ML-r²SCAN gives hexagonal Mg4Zr3CoNi8 (space group P-6m2) a ΔEf of -0.24 eV atom⁻¹.

ML-r²SCAN predicts that CaHfAg2 (space group P4/mmm) has a ΔEf of -0.09 eV atom⁻¹.